Estimates for ideal, clean interfaces

We ran surrogate r2SCAN+rVV10 on Os(0001) on top of NaTaO3(001) (remark: this method failed a lab check: a work of adhesion's change between two substrates) and found that its work of separation W_sep is 1.1 J/m2.
When a cubic Mo3Ga(100)/monoclinic NdS2(100) junction is calculated with surrogate r2SCAN+rVV10 (remark: this method failed a lab check: work of separation), the work of separation W_sep is 2 J/m2.
We ran surrogate r2SCAN+rVV10 on Cd(0001) on SiO2(111) (α-cristobalite structure) (remark: this method failed a lab check: a work of adhesion's change between two substrates) and found that its work of separation W_sep is 0.4 J/m2.
We ran surrogate r2SCAN+rVV10 on an orthorhombic Cu2GeTe3(010)/tetragonal ZnSb2O6(101) junction (remark: this method failed a lab check: work of separation) and found that its work of separation W_sep is 0.6 J/m2.
We ran surrogate r2SCAN+rVV10 on a cubic Pt(110)/tetragonal K2PdCl4(001) junction (remark: this method failed a lab check: work of separation) and found that its work of separation W_sep is 0.8 J/m2.
We ran surrogate r2SCAN+rVV10 on a tetragonal Gd2BiO2(001)/cubic Au(100) junction and found that its work of separation W_sep is 2.7 J/m2.
We ran surrogate r2SCAN+rVV10 on a cubic Fe(110)/tetragonal Cr5B3(101) junction and found that its work of separation W_sep is 5.4 J/m2.
When Pm-3m Ni3Ge(100) on Pnma Co2Si(001) is calculated with surrogate r2SCAN+rVV10, the work of separation W_sep is 4.5 J/m2.